Values estimated by a neural network for real and hypothetical materials (not first-principles results)

[ML-r²SCAN with HSE06 band edges] CaBi2HfO6 (R3), substitutional Pb on the Bi site, optimal growth conditions for forming the defect (remark: further charges may be stable): ΔHf (EF = E_VBM + Eg/2) = -0.22 eV